Predictions of a model fitted to DFT for known or invented materials

ML-r2SCAN run on NdSnGe in R3̄m, No. 166 finished: electrical resistivity at 300 K = 41.7 μΩ cm
ML-r2SCAN run on Pt₄In in Cmmm, No. 65 finished: electrical resistivity at 300 K = 15.7 μΩ cm